Estimates, from a fitted model

Recall that the ML-estimated forbidden gap of MgH16I2O16 is 5.0 eV.

Recall that the ML-estimated forbidden gap of Mo0.32W0.68S0.28Se1.72 is 1.5 eV.

Recall that the ML-estimated forbidden gap of Tl2Sb2SnTe6 is 0.29 eV.